Surrogate-model predictions

formula & theory & remark & result \\
\hline
Cmcm ScSi(010)/Cmce Bi$_{2}$TeO$_{6}$(010) interface & surrogate r²SCAN+rVV10 & this method failed a lab check: work of separation & ideal work of separation (W$_{sep}$) 3.1 J/m² \\
I4/mcm W$_{5}$Si$_{3}$(100)/I4$_{1}$md NbAs(001) interface & surrogate r²SCAN+rVV10 & - & ideal work of separation (W$_{sep}$) 4.37 J/m² \\
Fm$\bar{3}$m ZrB$_{12}$(111)/P6$_{3}$/mmc Ti$_{3}$AlC$_{2}$(0001) interface & surrogate r²SCAN+rVV10 & - & ideal work of separation (W$_{sep}$) 8.11 J/m² \\
Fm$\bar{3}$m Pd(100)/Pbcn FeAl$_{3}$Si$_{2}$(001) interface & surrogate r²SCAN+rVV10 & - & ideal work of separation (W$_{sep}$) 4.9 J/m² \\
Im$\bar{3}$m Nb(110)/P$\bar{4}$2$_{1}$m BaTe$_{3}$(100) interface & surrogate r²SCAN+rVV10 & this method failed a lab check: work of separation & ideal work of separation (W$_{sep}$) 2.76 J/m² \\
Pnma IrGe(001)/P6$_{3}$/mmc Li$_{3}$As(10$\bar{1}$1) interface & surrogate r²SCAN+rVV10 & this method failed a lab check: work of separation & ideal work of separation (W$_{sep}$) 1.51 J/m² \\
P4/mmm MnPt(001)/P6/mmm YCu$_{5}$(10$\bar{1}$0) interface & surrogate r²SCAN+rVV10 & - & ideal work of separation (W$_{sep}$) 3.37 J/m² \\
Be(0001) on V-terminated VB$_{2}$(0001) & surrogate r²SCAN+rVV10 & this method has passed no lab check, and failed one on pairs that react & separation work 4.8 J/m² \\
P63/mmc C(0001) on Pm-3m Ti3AlN(100) & surrogate r²SCAN+rVV10 & - & ideal work of separation (W$_{sep}$) 0.78 J/m² \\
Ag(001) on CdF$_{2}$(110) & surrogate r²SCAN+rVV10 & this method failed a lab check: a work of adhesion's change between two substrates & separation work 0.93 J/m² \\
Au(111) on PbWO$_{4}$(101) & surrogate r²SCAN+rVV10 & this method failed a lab check: a work of adhesion's change between two substrates & separation work 0.56 J/m² \\
Fm-3m Yb(111) on R-3m CuAlO2(11-20) & surrogate r²SCAN+rVV10 & this method failed a lab check: work of separation & ideal work of separation (W$_{sep}$) 1.46 J/m² \\
Pm$\bar{3}$m Ti$_{3}$AlC(100)/Fm$\bar{3}$m LiF(100) interface & surrogate r²SCAN+rVV10 & this method failed a lab check: work of separation & ideal work of separation (W$_{sep}$) 1.11 J/m² \\
Im$\bar{3}$m Mo(111)/Fm$\bar{3}$m Ca(111) interface & surrogate r²SCAN+rVV10 & - & ideal work of separation (W$_{sep}$) 2.35 J/m² \\
Pnma Ir$_{2}$Si(100)/I4$_{1}$/amd YSi$_{2}$(001) interface & surrogate r²SCAN+rVV10 & - & ideal work of separation (W$_{sep}$) 5.2 J/m² \\
I4/mmm In(110)/Pnma NdGaO$_{3}$(110) interface & surrogate r²SCAN+rVV10 & this method failed a lab check: work of separation & ideal work of separation (W$_{sep}$) 0.74 J/m² \\